Estimated by a model fitted to DFT

According to estimated r2SCAN, interstitial Mn diffusion in C (Fd-3m) (diamond-cubic, charge +2) has a kinetic barrier to long-range diffusion of 2.04 eV.